A fitted model's guesses for possibly hypothetical materials.

We ran ML-r2SCAN+rVV10 on hexagonal ZnO(0001)B on a zincblende MgTe(110) substrate and found that its interface dipole Δ is -0.77 eV.

When orthorhombic Cu₂GeTe₃(010) on an orthorhombic PbBr₂(001) substrate is calculated with ML-r2SCAN+rVV10, the interface dipole Δ is 0.06 eV.

When cubic ThN(100) on a monoclinic ScTaO₄(110) substrate is calculated with ML-r2SCAN+rVV10, the interface dipole Δ is -0.79 eV.

When orthorhombic CsCuO(100) on a cubic SrF₂(111) substrate is calculated with ML-r2SCAN+rVV10, the interface dipole Δ is -0.60 eV.

When Pmmm KAuO2(011) on Pn-3m Cu2O(110) is calculated with ML-r2SCAN+rVV10, the interface dipole Δ is -0.79 eV.

We ran ML-r2SCAN+rVV10 on fcc Au(111) on an orthorhombic RuSb₂(110) substrate and found that its interface dipole Δ is 0.78 eV.

When cubic ZnS(110) on a wurtz-stannite AgCd₂GaS₄(010) substrate is calculated with ML-r2SCAN+rVV10, the interface dipole Δ is 0.00 eV.

When perovskite Ti₃AlN(110) on a cubic C(100) substrate is calculated with ML-r2SCAN+rVV10, the interface dipole Δ is -2.51 eV.